Li3MgAl6Ag2 (R-3m) by ML-DFT (r2SCAN) → room-temperature resistivity 13.5 μΩ cm
LaY4S6 (Cmcm) by ML-DFT (r2SCAN) → ΔHf -2.38 eV per atom